Neural-network predictions for known or invented materials (not first-principles results)

Be₃Al₂Ge₆O₁₈ in P6/mcc
functional: ML-hybrid DFT (HSE06)
high-frequency dielectric constant: 3.03

MgSiP₂(110) surface in I4̄2d
functional: ML-DFT (r2SCAN)
ionisation energy: 5.74 eV

I41/amd Sn(110) on P63/mcm Zr5Si3(10-11)
functional: ML-r2SCAN+rVV10
remark: this method failed a lab check
interface separation energy: 2.62 J m⁻²

Pd₂Pt₅Hg₂Sb₄Te₂(0001) surface in R3̄m
functional: an ML model of the study of adsorption in HSE06+D4 (starting from r2SCAN's structures)
E_ads(O) from HSE06+D4: 2.41 eV

Si₀.₅₈Ta₀.₂₁La₀.₂₁OxNy glass (N/(N+O) = 0.34)
functional: ML-DFT (r2SCAN)
remark: a learned potential made the glass
energy of formation (E_form): -2.40 eV/atom

Ba₁₃CaGa₄₂Rh₇ in R3
functional: ML-DFT (r2SCAN)
shear modulus of elasticity: 33.1 GPa

amorphous Te54Ti38Pb8 oxide
functional: ML-r2SCAN with HSE06's shift
remark: a learned potential made the glass; this method failed a lab check
estimated optical band gap (Tauc): 3.60 eV

Sc₅HfRh₆ in Cmmm
functional: ML-DFT (r2SCAN)
K_0: 155 GPa

Mg₃GaBi₂(010) surface in C2/m
functional: ML-r2SCAN+rVV10
surface formation energy: 0.49 J m⁻²

Na₄Ag₂MnBr₈ in C2/m, neutral Va_Ag, Ag-rich limit
functional: ML-r2SCAN+rVV10
energy of formation: 0.82 eV

R-3m Sb(01-15) on Fm-3m Rh2P(100), fit 3
functional: ML-r2SCAN+rVV10
remark: this method failed a lab check
interface separation energy: 2.97 J m⁻²

K-terminated KMgF₃ (001)/Cr (110) interface
functional: ML-r2SCAN+rVV10
remark: this method failed a lab check
work of interfacial separation per unit area: 0.29 J m⁻²

LiSi₂BO₆(211) surface in I4̄2d
functional: ML-DFT (r2SCAN)
ionisation energy: 6.79 eV

film of HfSb on a-Al₂O₃
functional: ML-DFT (r2SCAN)
remark: a learned potential made the glass; this method failed a lab check
effective metal work function: 4.03 eV

monolayer WSe2 on NiSi2(111)
functional: ML-r2SCAN+rVV10 with HSE06 band edges
remark: this method failed a lab check
φ_Bn: 0.94 eV

monolayer WS2 on Ni(111)
functional: ML-r2SCAN+rVV10 with HSE06 band edges
remark: this method failed a lab check
φ_Bn: 0.82 eV